36Ta2O5–24Bi2O3–20.8TiO2–19.2PbO glass (mol%) by ML-r2SCAN+rVV10 (remark: a learned potential made the glass) => mass per unit volume 7.80 g/cm³
In0.25Al0.625Ga0.125As0.25P0.75–Al0.4375In0.5625P heterointerface on a (001) AlAs0.4375P0.5625 substrate by ML-HSE06 + SOC (remark: this method failed a lab check) => valence band offset (In0.25Al0.625Ga0.125As0.25P0.75 relative to In0.5625Al0.4375P) 0.00 eV
Fe4Sc3GaRu4O16 in P2, (110) surface by ML-r²SCAN => ionisation energy 4.11 eV
film of La2O2S(0001) on BAsO4(100) by ML-r2SCAN+rVV10 with HSE06 band edges => valence band offset (La2O2S relative to BAsO4) 4.30 eV